Rough figures, taken from calculations and perturbed at random

monoclinic HfO2 (P21/c), nearest-neighbour pair of a vacant O site and one Sn atom in place of a host Hf atom | approximate HSE06 | position of the 0/-1 level above the VBM: 4.55 eV
Hf0.5Zr0.5O2 in hafnia's polar orthorhombic form, with Hf and Zr in alternate (001) planes, Ga occupying one Hf site immediately neighbouring a single Y atom replacing Zr | approximate HSE06 | 0/-2 level relative to the VBM: 1.67 eV
alpha-GaN, Li_Ga-Sc_Ga complex | approximate HSE06 | (+1/0) level measured from the valence band maximum: 0.01 eV
monoclinic ZrO2 (P21/c), substitutional Ta on the Zr site in the first coordination shell of substitutional Ge on the Zr site | approximate HSE06 | ε(+1/-1) above the valence band maximum: 3.71 eV
hexagonal La2O3, single O vacancy with substitutional N on the O site as its nearest neighbour | approximate HSE06 (remark: a level of N_O–v_O may be missing) | ε(+1/0) above the valence band maximum: 3.26 eV
wurtzite AlN, substitutional Ge on the Al sublattice next to a S_N substitution | approximate HSE06 | transition level for -1/-2 relative to the VBM: 5.08 eV
β-Si3N4, Ge on Si's site next to a vacancy of N | approximate HSE06 | transition level above valence band (-1/-2): 4.8 eV
diamond cubic Si, single Au atom replacing Si immediately neighbouring an extra F atom between lattice sites | approximate HSE06 | ε(0/-1) above the valence band maximum: 0.68 eV